Surrogate-model predictions

Crystal, Functional, Remark, Interface separation energy [J m⁻²]
Pa-3 PdSb2(100) on Fm-3m Pd(110), surrogate r²SCAN+rVV10, -, 3.05
P63/mcm Hf5Ge3(10-10) on Pnma YScO3(001), surrogate r²SCAN+rVV10, this method failed a lab check: work of separation, 2.79
film of tetragonal MoSi₂(001) on orthorhombic LaRh(010), surrogate r²SCAN+rVV10, -, 2.59
film of cubic LaSe(100) on hexagonal CrSi₂(101̄0), surrogate r²SCAN+rVV10, this method failed a lab check: work of separation, 2.35
film of cubic ScRh₃(100) on cubic BN(100), surrogate r²SCAN+rVV10, this method failed a lab check: work of separation, 3.47
P63/mmc Tm(10-11) on P63/mmc Hf(0001), surrogate r²SCAN+rVV10, -, 2.89
P6/mmm YCu5(0001) on P63mc CdSe(0001)A, surrogate r²SCAN+rVV10, this method failed a lab check: work of separation, 1.59
Pm-3m LaB6(111) on P42/ncm AuBr(001), surrogate r²SCAN+rVV10, this method failed a lab check: work of separation, 0.4
film of cubic Ac(111) on rhombohedral ZnTiO₃(0001), surrogate r²SCAN+rVV10, this method failed a lab check: work of separation, 1.98
P63/mmc SrCuAs(10-10) on P4/nmm BaHCl(101), surrogate r²SCAN+rVV10, -, 1.1
film of hexagonal ZnO(101̄0) on tetragonal Ca₄As₂O(001), surrogate r²SCAN+rVV10, -, 1.33
film of trigonal HfTe₂(0001) on cubic BAs(110), surrogate r²SCAN+rVV10, this method failed a lab check: work of separation, 0.33
film of monoclinic TaON(100) on orthorhombic Ca₂Al₂O₅(010), surrogate r²SCAN+rVV10, -, 1.9
film of W(110) (Im3̄m) on cubic HfB₁₂(100), surrogate r²SCAN+rVV10, -, 5.29
film of tetragonal NbTe₄(110) on hexagonal Sc₂O₂S(0001), surrogate r²SCAN+rVV10, this method failed a lab check: work of separation, 0.21
film of cubic HfW₂(100) on cubic Si(100), surrogate r²SCAN+rVV10, this method failed a lab check: work of separation, 4.47